Calculated results with some random noise added

The N-C pair (N_As–C_As) in gallium arsenide was studied in approximate hybrid DFT (HSE06), where its binding energy (positive if they attract) (C_As(-1) + N_As(0) → C_As–N_As(-1)) equals -0.4 eV. Within approximate hybrid DFT (HSE06), Al on Ga's site next to interstitial F in InGaZnO4 (P2/m) (an ordered alloy) (remark: Al_Ga–F_i can rearrange into a lower defect; F_i can rearrange into a lower defect) is found to have a binding energy (positive if they attract) (Fermi level at the conduction band's bottom) of 0.18 eV. The H-Al pair (H_i–Al_Ge) in germanium was studied in approximate hybrid DFT (HSE06), where its binding energy (positive if they attract) (Al_Ge(-1) + H_i(+1) → Al_Ge–H_i(0)) equals 0.74 eV. Within approximate hybrid DFT (HSE06), interstitial Pd (Pd_i) diffusion in α-quartz germania (charge state 0) is found to have a migration barrier (along [0 0 1]) of 0.62 eV. Ge on Si's site next to interstitial O in α-quartz SiO2 (P3221) was studied in approximate hybrid DFT (HSE06), where its transition level above valence band (+1/0) equals 1.6 eV. Si on As's site next to a vacancy of As in cubic BAs (F-43m) was studied in approximate hybrid DFT (HSE06) (remark: Si_As–v_As(0) can rearrange into a lower defect; v_As(+1) can rearrange into a lower defect), where its binding energy (positive if they attract) (Si_As(-1) + v_As(+1) → Si_As–v_As(0)) equals 0.18 eV. The F-Ca pair (F_O–Ca_Hf) in monoclinic hafnia was studied in approximate hybrid DFT (HSE06), where its binding energy (positive if they attract) (Fermi level at the conduction band's bottom) equals 1.04 eV. Within approximate hybrid DFT (HSE06), a Ga vacancy (V_Ga) in gallium nitride is found to have a transition level above valence band (-2/-3) of 2.24 eV. Within approximate hybrid DFT (HSE06), the Sn-Cl pair (Sn_Zn–Cl_O) in zinc oxide is found to have a binding energy (positive if they attract) (Cl_O(+1) + Sn_Zn(+1) + e⁻ → Cl_O–Sn_Zn(+1)) of -0.59 eV. Within approximate hybrid DFT (HSE06), the vacancy-As pair (V_C–As_Si) in 4H-silicon carbide (P63mc) (remark: at or just beyond a band edge in HSE06) is found to have a transition level below conduction band (-1/-2) of -0.06 eV. Within approximate hybrid DFT (HSE06), the Si-Si pair (Si_B–Si_B) in boron nitride (F-43m) is found to have a binding energy (positive if they attract) (between neutral defects) of 2.51 eV. The Si-Cl pair (Si_Ga–Cl_O) in monoclinic gallium(III) oxide was studied in approximate hybrid DFT (HSE06) (remark: at or just beyond a band edge in HSE06), where its transition level below conduction band (+2/0) equals -0.17 eV. Ge on Al's site next to a vacancy of N in wurtzite AlN (P63mc) was studied in approximate hybrid DFT (HSE06) (remark: Ge_Al–v_N(+4) may not be converged; at or just beyond a band edge in HSE06), where its transition level above valence band (+4/+3) equals -0.04 eV. F on O's site next to Ge on La's site in hexagonal La2O3 (P-3m1) was studied in approximate hybrid DFT (HSE06), where its binding energy (positive if they attract) (F_O(+1) + Ge_La(+1) → F_O–Ge_La(+2)) equals 0.24 eV. Within approximate hybrid DFT (HSE06), C on Si's site next to O on N's site in β-Si3N4 (P63/m) is found to have a binding energy (positive if they attract) (C_Si(0) + O_N(+1) → C_Si–O_N(+1)) of 2.25 eV. A vacancy of N next to interstitial H in Si2N2O (Cmc21) was studied in approximate hybrid DFT (HSE06) (remark: v_N–H_i can rearrange into a lower defect; v_N can rearrange into a lower defect), where its binding energy (positive if they attract) (v_N(+1) + H_i(+1) → v_N–H_i(+2)) equals -0.14 eV.